At the ML-r2SCAN with HSE06 band edges level, the Co(Mg) defect in MgS (Fm-3m, No. 225) (in the growth regime where the defect forms most readily) (remark: further charges may be stable) shows a defect formation enthalpy with the Fermi energy at midgap of 0.53 eV.
At the ML-r2SCAN+rVV10 with HSE06 band edges level, the Ho(Sc) defect in HoScSe3 (C2/m, No. 12) (in the growth regime where the defect forms most readily) (remark: further charges may be stable) shows a defect formation enthalpy with the Fermi energy at midgap of 0.04 eV.
According to ML-r2SCAN with HSE06 band edges, the N(O) defect in Y2GeO5 (C2/c, No. 15) (in the growth regime where the defect forms most readily) (remark: further charges may be stable) has a defect formation enthalpy with the Fermi energy at midgap of 2.55 eV.
According to an ML model of the study of a defect (r2SCAN+rVV10, against HSE06's band edges), the Sb(Se) defect in BiW2Se4Br3 (P312, No. 149) (remark: further charges may be stable) has an energy of formation of the defect with the Fermi energy at the gap centre, in the growth limit that favours it of 0.77 eV.
At the ML-r2SCAN with HSE06 band edges level, the Co(Pd) defect in pyrochlore-type Pd2In2O7 (in the growth regime where the defect forms most readily) (remark: further charges may be stable) shows a defect formation enthalpy with the Fermi energy at midgap of 1.45 eV.
At the ML model of the study of a defect (r2SCAN, against HSE06's band edges) level, the H(i) defect in Cu6Te3Sn3Se4S8 (P-1, No. 2) (remark: further charges may be stable) shows an energy of formation of the defect with the Fermi energy at the gap centre, in the growth limit that favours it of 0.97 eV.
According to an ML model of the study of a defect (r2SCAN+rVV10, against HSE06's band edges), the H(i) defect in ZnGa2SiAs4 (I-42m, No. 121) (remark: further charges may be stable) has an energy of formation of the defect with the Fermi energy at the gap centre, in the growth limit that favours it of 2.00 eV.
At the ML-r2SCAN with HSE06 band edges level, Al on Si's site in Sr3Ta6Si4O26 (P-62m) (in the growth that favours it most) (remark: further charges may be stable) shows a defect formation enthalpy with the Fermi energy at midgap of 0.63 eV.
At the ML-r2SCAN with HSE06 band edges level, the Si(Ga) defect in InGa3O6 (P-1, No. 2) (in the growth regime where the defect forms most readily) (remark: further charges may be stable) shows a defect formation enthalpy with the Fermi energy at midgap of -1.16 eV.
At the ML model of the study of a defect (r2SCAN, against HSE06's band edges) level, the Co(i) defect in LuNbO4 (C2/c, No. 15) (remark: further charges may be stable) shows an energy of formation of the defect with the Fermi energy at the gap centre, in the growth limit that favours it of 1.32 eV.
At the ML model of the study of a defect (r2SCAN, against HSE06's band edges, with one trapped carrier's self-interaction removed) level, the Ge(S) defect in ZnBe2SeS2 (Cmc21, No. 36) (remark: further charges may be stable) shows an energy of formation of the defect with the Fermi energy at the gap centre, in the growth limit that favours it of 2.64 eV.
At the ML-r2SCAN with HSE06 band edges level, the O(F) defect in KCaF3 (Pm-3m, No. 221) (in the growth regime where the defect forms most readily) (remark: further charges may be stable) shows a defect formation enthalpy with the Fermi energy at midgap of 1.59 eV.
According to ML-r2SCAN with HSE06 band edges, Ga vacancy in ScGa7O12 (P-1) (in the growth that favours it most) (remark: further charges may be stable) has a defect formation enthalpy with the Fermi energy at midgap of 4.92 eV.
According to ML-r2SCAN with HSE06 band edges, interstitial Li in SnO2 (Pbcn) (in the growth that favours it most) (remark: further charges may be stable) has a defect formation enthalpy with the Fermi energy at midgap of -0.96 eV.
According to ML-r2SCAN with HSE06 band edges, the v(Cs) defect in CsNa2Ho(PO4)2 (P-3m1, No. 164) (in the growth regime where the defect forms most readily) (remark: further charges may be stable) has a defect formation enthalpy with the Fermi energy at midgap of -0.39 eV.
According to ML-r2SCAN with HSE06 band edges, the Li(Mg) defect in MgAlPSe (R3m, No. 160) (in the growth regime where the defect forms most readily) (remark: further charges may be stable) has a defect formation enthalpy with the Fermi energy at midgap of 0.60 eV.
According to an ML model of the study of a defect (r2SCAN+rVV10, against HSE06's band edges), interstitial H in In7AlN8 (F-43m) (remark: further charges may be stable) has an energy of formation of the defect with the Fermi energy at the gap centre, in the growth limit that favours it of 0.06 eV.
At the ML model of the study of a defect (r2SCAN, against HSE06's band edges, with one trapped carrier's self-interaction removed) level, the Ti(W) defect in WO3 (Pbcm, No. 57) (remark: further charges may be stable) shows an energy of formation of the defect with the Fermi energy at the gap centre, in the growth limit that favours it of 2.38 eV.
At the ML-r2SCAN with HSE06 band edges level, the C(As) defect in BeSnAsP (I212121, No. 24) (in the growth regime where the defect forms most readily) (remark: further charges may be stable) shows a defect formation enthalpy with the Fermi energy at midgap of 2.17 eV.
According to ML-r2SCAN+rVV10 with HSE06 band edges, the As(Ni) defect in NiSi4B28As30 (R3m, No. 160) (in the growth regime where the defect forms most readily) (remark: further charges may be stable) has a defect formation enthalpy with the Fermi energy at midgap of 2.94 eV.
According to ML-r2SCAN with HSE06 band edges, the Sb(Bi) defect in BiVO4 (I41/a, No. 88) (in the growth regime where the defect forms most readily) (remark: further charges may be stable) has a defect formation enthalpy with the Fermi energy at midgap of 0.85 eV.
According to ML-r2SCAN with HSE06 band edges, As vacancy in Mg2ZnAs2 (P21/m) (in the growth that favours it most) (remark: further charges may be stable) has a defect formation enthalpy with the Fermi energy at midgap of 1.89 eV.
According to ML-r2SCAN with HSE06 band edges, the Pr(Zr) defect in pyrochlore Pr2Zr2O7 (in the growth regime where the defect forms most readily) (remark: further charges may be stable) has a defect formation enthalpy with the Fermi energy at midgap of 0.34 eV.
According to ML-r2SCAN+rVV10 with HSE06 band edges, Sc vacancy in K4Y3ScS8 (R-3m) (in the growth that favours it most) (remark: further charges may be stable) has a defect formation enthalpy with the Fermi energy at midgap of 2.46 eV.
According to an ML model of the study of a defect (r2SCAN, against HSE06's band edges), the Pd(Ag) defect in Ag3PS4 (Pmn21, No. 31) (remark: further charges may be stable) has an energy of formation of the defect with the Fermi energy at the gap centre, in the growth limit that favours it of 0.97 eV.
At the ML model of the study of a defect (r2SCAN+rVV10, against HSE06's band edges) level, the v(Se) defect in Al2GeSe2 (P-3m1, No. 164) (remark: further charges may be stable) shows an energy of formation of the defect with the Fermi energy at the gap centre, in the growth limit that favours it of 2.16 eV.
According to an ML model of the study of a defect (r2SCAN+rVV10, against HSE06's band edges, with one trapped carrier's self-interaction removed), the As(Se) defect in RbErZnSe3 (Cmcm, No. 63) (remark: further charges may be stable) has an energy of formation of the defect with the Fermi energy at the gap centre, in the growth limit that favours it of 0.52 eV.
According to an ML model of the study of a defect (r2SCAN+rVV10, against HSE06's band edges, with one trapped carrier's self-interaction removed), the Ni(Bi) defect in Ca3LaBi3 (P213, No. 198) (remark: further charges may be stable) has an energy of formation of the defect with the Fermi energy at the gap centre, in the growth limit that favours it of 1.77 eV.
According to ML-r2SCAN+rVV10 with HSE06 band edges, the N(Se) defect in CuHg2AlSe4 (I-4, No. 82) (in the growth regime where the defect forms most readily) (remark: further charges may be stable) has a defect formation enthalpy with the Fermi energy at midgap of 3.21 eV.
At the ML-r2SCAN+rVV10 with HSE06 band edges level, the Li(Cd) defect in MgCd4S5 (I-4, No. 82) (in the growth regime where the defect forms most readily) (remark: further charges may be stable) shows a defect formation enthalpy with the Fermi energy at midgap of 0.42 eV.
At the ML-r2SCAN with HSE06 band edges level, Li on Si's site in Si7Se4S10 (Ibam) (in the growth that favours it most) (remark: further charges may be stable) shows a defect formation enthalpy with the Fermi energy at midgap of 2.10 eV.
At the ML-r2SCAN with HSE06 band edges level, the Mo(Al) defect in Al2MoO6 (P42/mnm, No. 136) (in the growth regime where the defect forms most readily) (remark: further charges may be stable) shows a defect formation enthalpy with the Fermi energy at midgap of -1.86 eV.